Estimates, from a fitted model

For each compound: ML-estimated bandgap [eV]; ML-estimated highest Raman-active frequency [cm^-1]
FeSeSb = 0.26, 321
Al$_{6}$Ga$_{32}$S$_{21}$ = 1.82, 409
NaSrFeP$_{2}$O$_{8}$ = 2.47, 1163
Ca3In2N4 = 1.81, 616
CoP$_{4}$ = 0.25, 495
Pb$_{3}$Ta$_{2}$S$_{8}$ = 1.29, 403
BaV$_{2}$SnO$_{8}$ = 2.88, 959
K$_{2}$Zr$_{4}$Zn$_{4}$O$_{11}$ = 4.12, 718
Y$_{2}$ZrSe$_{5}$ = 1.00, 247
FeCu0.8Ag0.2O2 = 1.23, 676
Hg$_{3}$SbS$_{4}$Br = 2.27, 358
Se$_{5}$Sr$_{4}$Te$_{3}$Zr$_{2}$ = 1.01, 249
In2CuAgTe4 = 0.91, 177
Mg0.65Cd0.35Se = 3.15, 299
ScAl$_{0.85}$Ga$_{0.15}$CO = 1.75, 779
K3N2Cl9 = 2.88, 723
BaInAsO = 1.10, 468
LiSi$_{0.3}$Ge$_{1.7}$N$_{3}$ = 4.17, 922
CuIn4.7Ga0.3Se8 = 1.22, 240
KDy$_{2}$Ag$_{3}$Se$_{5}$ = 1.74, 203
Cs2Cd0.1Hg5.9S7 = 1.62, 331
I-42d Al2GeS = 1.83, 416
trigonal Sr$_{3}$CaTa$_{2}$O$_{9}$ (P$\bar{3}$m1, No. 164) = 4.56, 857
Na4EuTi2BrO7 = 2.92, 764